formula, space group, case, theory, result
Y3MoN5, Pnma, (010) surface, ML-DFT-r2SCAN, ionization potential 3.9 eV
IrGaTe4, #12, -, ML-r2SCAN+rVV10, predicted energy band gap 0.0 eV
Hf, #191, dilute solid solution of zinc, ML-DFT-r2SCAN, E_sol relative to the pure solute element 0.1 eV
HfOs2SiC, Cmcm, (112) surface, ML-r2SCAN+rVV10, work function φ 4.7 eV